Estimated by a model fitted to DFT

At the ML-predicted HSE06 level, a nearest-neighbor pair of Ti at a Zr site and Re on the Si site in zircon-type ZrSiO4 shows a binding energy for all-neutral constituents of 1.17 eV.
At the ML-predicted HSE06 level, a complex of a Fe_Al substitution and substitutional Li on the Al sublattice in α-Al2O3 in R-3c shows an energy lowering upon pairing, Fe_Al(+1) + Li_Al(0) → Fe_Al–Li_Al(+1) of 0.81 eV.
At the estimated HSE06 level, an extra, interstitial H atom beside a Co interstitial in wurtzite ZnO shows a E_B (neutral) of -0.33 eV.
At the surrogate hybrid DFT (HSE06) level, Zr on In's site next to interstitial vanadium (V, which isn't a vacancy) in bixbyite In2O3 in Ia-3 shows a pair binding energy (energy cost of separating the pair) for neutral pair from neutral constituents of -0.32 eV.
According to ML-predicted HSE06, the nearest-neighbour configuration of the Zr-on-Ga substitution and a single Al atom replacing Ga in wurtzite GaN has a binding energy at E_F = mid-gap of 0.01 eV.
At the surrogate HSE06 level, a complex of Se at a site normally held by As and the La_Ga substitutional defect at nearest-neighbour separation in zinc-blende GaAs shows a binding energy (attraction positive) for La_Ga(0) + Se_As(+1) → La_Ga–Se_As(+1) of 0.22 eV.
At the estimated HSE06 level, Cd at a Hf site next to substitutional F on the O sublattice in Hf0.5Zr0.5O2 in hafnia's polar orthorhombic form, with Hf and Zr in alternate (001) planes shows a binding energy (attraction positive) for Cd_Hf(0) + F_O(+1) → Cd_Hf–F_O(+1) of 0.48 eV.
According to estimated HSE06, the nearest-neighbour pair of a single N interstitial and Pd at a site normally held by Si in diamond cubic Si has a binding energy (positive if they attract) (Pd_Si(0) + N_i(0) → Pd_Si–N_i(0)) of 1.4 eV.
According to ML-predicted HSE06, an extra F atom between lattice sites immediately neighbouring the La_Hf substitutional defect in monoclinic HfO2 has a neutral complex dissociation energy of 1.79 eV.
According to estimated HSE06, substitutional Te on the Ge site next to the Ni interstitial in germanium has a defect-pair binding energy for Te_Ge(+2) + Ni_i(0) → Te_Ge–Ni_i(+2) of -0.08 eV.
According to surrogate HSE06, the C_N-K_i pair in β-Si3N4 has a binding energy in the neutral charge state of 4.34 eV.
According to surrogate HSE06, a nearest-neighbor pair of a Cu_i interstitial and an Al atom occupying a Si site in 4H-SiC has a complex binding energy with E_F at the conduction band's bottom of -0.08 eV.